Surrogate-model predictions for possibly hypothetical materials (not simulated directly):

crystal, space group, case, functional, remark, result
BeTe(110) on a ScNiSb(110) substrate, -, -, ML-r2SCAN+rVV10, this method failed a lab check, work of interfacial separation 1.3 J m-2
(301)-oriented Ga5In4 surface, I4/mmm, -, ML-DFT (r2SCAN), -, surface formation energy 0.4 J m-2
Pd(100) contact to monolayer α-In2Se3 (tetrahedral In down), -, -, ML-r2SCAN+rVV10 with HSE06 band edges, this method failed a lab check, Schottky barrier to the conduction band 0.4 eV
RaGa2SiSe6, P1, "neutral Se vacancy (VSe), Se-rich limit", ML-DFT (r2SCAN), -, formation enthalpy 2.0 eV
Zn3Mo2O9, P4_2/mnm, -, ML-DFT (r2SCAN), -, hole mass 2.7 mₑ
Ta2AgGe4, Cmcm, -, ML-DFT (r2SCAN), -, bulk resistivity at room temperature 53 μΩ-cm
"Hf–W–Mg–O glass (23.3 at.% Hf, 5.6 at.% W, 3.9 at.% Mg and 67.2 at.% O)", -, -, ML-r2SCAN+rVV10, a learned potential made the glass, elastic modulus 115 GPa
VB3, P4/mbm, -, ML-hybrid DFT (HSE06), -, estimated band-gap energy 0.0 eV